Machine-learning estimates for known or invented materials:

ZrGeTe4 [Cmc21, no. 36], P_{Te} | ML-r2SCAN+rVV10 with HSE06 band edges (remark: further charges may be stable) | (+1/0) CTL above the VBM: 0.01 eV
Ba2BiTaS6 [Cc, no. 9], La_{Ba} | ML-HSE06 hybrid DFT (remark: further charges may be stable) | (+1/0) CTL above the VBM: 1.63 eV
copper selenophosphate (Cu3PSe4) [I-42m, no. 121], Zn_{Cu} | ML-HSE06 hybrid DFT (remark: further charges may be stable) | (+1/0) CTL above the VBM: 0.92 eV
BaMg5As4 [P-3m1, no. 164], Se_{As} | ML-HSE06 hybrid DFT (remark: further charges may be stable) | (+1/0) CTL above the VBM: 1.38 eV
WMoSe4 [P-6m2, no. 187], H_{i} | ML-r2SCAN+rVV10 with HSE06 band edges (remark: further charges may be stable) | (+1/0) CTL above the VBM: 1.10 eV
MgHgSn2As4 [I-4, no. 82], La_{Hg} | ML-HSE06 hybrid DFT (remark: further charges may be stable) | (+1/0) CTL above the VBM: 0.42 eV
GeSiS3 [P21/c, no. 14], Al_{Ge} | ML-HSE06 hybrid DFT (remark: further charges may be stable) | (+1/0) CTL above the VBM: 1.65 eV
CdZn3Te4 [P-43m], In on Cd's site | ML-HSE06 hybrid DFT (remark: further charges may be stable) | (+1/0) CTL above the VBM: 2.00 eV
Ba2CaAl2P4 [C2/m, no. 12], Si_{P} | ML-HSE06 hybrid DFT (remark: further charges may be stable) | (+1/0) CTL above the VBM: 0.18 eV
gallium oxide (Ga2O3) [C2/m, no. 12], Ti_{Ga} | ML-HSE06 hybrid DFT (remark: further charges may be stable) | (+1/0) CTL above the VBM: 3.48 eV
BaSrYTaO6 [P42/n, no. 86], V_{O} | ML-r2SCAN with HSE06 band edges (remark: further charges may be stable) | (+1/0) CTL above the VBM: 4.34 eV
C9H5B3 [P21/c], H vacancy | ML-HSE06 hybrid DFT (remark: further charges may be stable) | (+1/0) CTL above the VBM: 0.69 eV